# ML estimates for materials that may not exist (not simulated directly)

ML-r2SCAN meta-GGA run on V5Sn (Cmmm) finished: incompressibility = 140 GPa
ML-B3LYP run on ordered Al0.5Ga0.5P (#115) finished: ε∞ = 8.1
ML-HSE06 hybrid DFT run on K3CrF6 (#46) finished: ε∞ = 1.98
ML-r2SCAN meta-GGA run on SrAs2O6(11-22) surface (#162) finished: ionization energy = 7.05 eV
ML-r2SCAN+rVV10 run on C8H4N2 (Pmn21) finished: mh* = 3.8 m0
ML-r2SCAN meta-GGA run on Sr4BiO7 (#4) finished: αV/3 at 300 K = 11.5 ppm/°C
ML-r2SCAN+rVV10 with HSE06 band edges run on Im-3 IrAs3(100) on Cmcm BaCu4S3(011) finished: hole barrier from the film into the substrate = 0.85 eV
ML-r2SCAN meta-GGA run on NaTaWS4 (#59), for T = 300 K finished: monoisotopic lattice thermal conductivity = 11.8 W/(m K)
ML-r2SCAN meta-GGA run on NaInSnO4 (#26) finished: G = 63 GPa
ML-r2SCAN+U run on Nb4Ni5Ag3As3O24 (#2) finished: me* = 1.82 m0
ML-r2SCAN meta-GGA run on Mn3Fe4Ge6(001) surface (#35) finished: specific surface energy = 1.26 J/m²
ML-r2SCAN meta-GGA run on Sc7As3Se6 (#229) finished: incompressibility = 70 GPa